Read every value below as a machine-learned estimate of what the stated method would give, not as a calculation or measurement. Some random noise has been added.

The surrogate HSE result for the binding energy of the complex for neutral pair from neutral constituents (positive if bound) of Br on O's site next to interstitial Pd in α-Al2O3 (R-3c) is about 0.5 eV.
Surrogate HSE | interstitial Li next to interstitial Ru in monoclinic ZrO2 (P21/c) | pairing energy for neutral pair from neutral constituents (energy released on pairing) | 0.8 eV
Within the surrogate HSE approximation, the binding energy Eb (neutral defects, positive if bound) for the vacancy-F pair (V_Ga–F_Sb) in gallium antimonide (GaSb) takes the value 1.5 eV.
If surrogate HSE is used for W$_{Zr}$-Pt$_{i}$ in monoclinic ZrO$_{2}$, the resulting association energy for neutral pair from neutral constituents (> 0 is attractive) is 3.1 eV.
For the pair binding energy (energy of the isolated neutral defects minus that of the neutral pair) of an adsorbed cobalt atom adjacent to the carbon adatom in tungsten disulfide monolayer, surrogate HSE yields 1.39 eV.
In the case of Sn on Ge's site next to interstitial O in alpha-quartz GeO2 (P3121), the E$_b$ for neutral defects (positive if bound) from surrogate HSE is about 0.1 eV.
This section concerns a nearest-neighbor Fe(Si)–v(Si) pair in 4H-SiC, whose binding energy (neutral defects, positive means attraction) in surrogate HSE is 1.3 eV.
Density functional theory with surrogate HSE puts the defect-pair binding energy (all species neutral, positive for attraction) for the first-neighbour pair formed by substitutional tellurium on the S site and the sodium adatom in molybdenum disulfide monolayer at 0.2 eV.
